1. Ba2Pt2Bi3Sn (space group Cm): ML-r2SCAN estimated band gap 0.00 eV
2. Co3Al2Si3 (space group P-1): ML-r2SCAN estimated band gap 0.00 eV
3. Ca3Cd2As2Se2 (space group Pnnm): ML-r2SCAN estimated band gap 1.24 eV
4. Sr(O2)4 (space group I4/m): ML-r2SCAN estimated band gap 0.08 eV
5. Sc3Cu12Y (space group P4/mmm): ML-r2SCAN estimated band gap 0.00 eV
6. CoGd3(BO3)4 (space group P-1): ML-r2SCAN estimated band gap 1.30 eV
7. Zr7MoPdN3 (space group Cm): ML-r2SCAN estimated band gap 0.00 eV
8. Au2PdIn (space group Fmmm): ML-r2SCAN estimated band gap 0.00 eV
9. MgNi3Sn4Te9S (space group P4/mmm): ML-r2SCAN+rVV10 estimated band gap 0.00 eV
10. MnInZrTe2Se (space group Cmcm): ML-r2SCAN+rVV10 estimated band gap 0.00 eV
11. SrCuCF6 (space group P-1): ML-r2SCAN+U estimated band gap 2.00 eV
12. Li5YO4 (space group P2/m): ML-r2SCAN estimated band gap 5.01 eV